Estimates for ideal, clean interfaces

compound, functional, ideal work of separation (W_sep) [J/m^2]
Im-3m W(110) on Imma BaAg2(011), ML-predicted r2SCAN+rVV10, 2.1
I4/mmm Gd2BiO2(001) on Im-3m Na(100), ML-predicted r2SCAN+rVV10, 1.4